| crystal | space group | system | theory | result |
|---|---|---|---|---|
| Y3Pt4Ga4 | Immm | (110) surface | ML-DFT-r2SCAN | work function 3.58 eV |
| monoclinic K10Rb5Pu3O18 (potassium rubidium plutonium oxide) | P2/c | - | ML-r2SCAN+U and HSE06 | low-frequency dielectric constant 9.6 |